Estimated by a model fitted to DFT

Cd(0001) on Nb-ended NbB2(0001) (aluminium diboride structure)
functional: surrogate r²SCAN+rVV10
remark: this method has passed no lab check, and failed one on pairs that react
work of separation: 3.21 J/m²

Au(001)/MoC(10−10)
functional: surrogate r²SCAN+rVV10
remark: this method has passed no lab check, and failed one on pairs that react
work of separation: 2.76 J/m²

P-6m2 ZrTe(10-10) on Im-3m Nb(110)
functional: surrogate r²SCAN+rVV10
work of separation: 2.2 J/m²

film of orthorhombic Ru2Si(001) on rhombohedral RbSmS2(10-11)
functional: surrogate r²SCAN+rVV10
remark: this method failed a lab check: work of separation
work of separation: 1.17 J/m²